Estimates for ideal, clean interfaces

Within estimated r²SCAN+rVV10, Pm-3n Nb3Au(100) on Pm-3m TmAu(110) is found to have a work of separation of 3.2 J m-2.

Fm-3m Cu(110) on P21/c Ba2TiO4(10-1) was studied in estimated r²SCAN+rVV10 (remark: this method failed a lab check: work of separation), where its work of separation equals 1.2 J m-2.